Predictions of a model fitted to DFT for possibly hypothetical materials:

Within ML-r²SCAN, a film of crystalline W$_{3}$ZrC$_{4}$ on a-HfO$_{2}$ (remark: a learned potential made the glass) is found to have a unrelaxed work of separation of 1.83 J/m². Within ML-r²SCAN, InW on amorphous ZrO2 (remark: a learned potential made the glass) is found to have a unrelaxed work of separation of 0.62 J/m². a film of Hf$_{3}$Ti on a-SiO$_{2}$ was studied in ML-r²SCAN (remark: a learned potential made the glass), where its unrelaxed work of separation equals 3.44 J/m². crystalline PtN on amorphous Al2O3 was studied in ML-r²SCAN (remark: a learned potential made the glass), where its unrelaxed work of separation equals 1.46 J/m². Within ML-r²SCAN, a film of largely disordered HfPt on a-Al$_{2}$O$_{3}$ (remark: a learned potential made the glass) is found to have a unrelaxed work of separation of 3.83 J/m². a film of Bi$_{3}$W on a-ZrO$_{2}$ was studied in ML-r²SCAN (remark: a learned potential made the glass), where its unrelaxed work of separation equals 0.22 J/m². a film of CrIr on a-Al$_{2}$O$_{3}$, with 7 interfacial O atoms per nm² was studied in ML-r²SCAN (remark: a learned potential made the glass), where its unrelaxed work of separation equals 1.85 J/m². Within ML-r²SCAN, crystalline NbC on amorphous HfO2 (remark: a learned potential made the glass) is found to have a unrelaxed work of separation of 1.63 J/m². Within ML-r²SCAN, a film of In$_{3}$Ti on a-ZrO$_{2}$ (remark: a learned potential made the glass) is found to have a unrelaxed work of separation of 1.11 J/m². a film of La$_{3}$Rh on a-HfO$_{2}$, with 2 interfacial O atoms per nm² was studied in ML-r²SCAN (remark: a learned potential made the glass), where its unrelaxed work of separation equals 3.36 J/m². Within ML-r²SCAN, a film of W$_{3}$Ir on a-Al$_{2}$O$_{3}$, with 2 interfacial O atoms per nm² (remark: a learned potential made the glass) is found to have a unrelaxed work of separation of 2.34 J/m². a film of Ni$_{3}$Ca on a-Al$_{2}$O$_{3}$, with 4.5 interfacial O atoms per nm² was studied in ML-r²SCAN (remark: a learned potential made the glass), where its unrelaxed work of separation equals 2.45 J/m². Within ML-r²SCAN, Fe on amorphous HfO2 (remark: a learned potential made the glass) is found to have a unrelaxed work of separation of 2.38 J/m². Within ML-r²SCAN, a film of largely disordered IrSc on a-ZrO$_{2}$ (remark: a learned potential made the glass) is found to have a unrelaxed work of separation of 4.77 J/m². Within ML-r²SCAN, TlIn on amorphous Al2O3 (remark: a learned potential made the glass) is found to have a unrelaxed work of separation of 0.30 J/m². Within ML-r²SCAN, a film of crystalline YIrN$_{2}$ on a-HfO$_{2}$, with 7 interfacial O atoms per nm² (remark: a learned potential made the glass) is found to have a unrelaxed work of separation of 3.56 J/m².